## Y0.4Al0.39Si0.21O1.6 glass
ML-r²SCAN with HSE06's shift results
remark: a learned potential made the glass; this method failed a lab check
predicted band gap energy by the Tauc method: 6.01 eV

## Te0.37Al0.26Sb0.23N0.14 glass
ML-r²SCAN with HSE06's shift results
remark: a learned potential made the glass; this method failed a lab check
predicted band gap energy by the Tauc method: 1.14 eV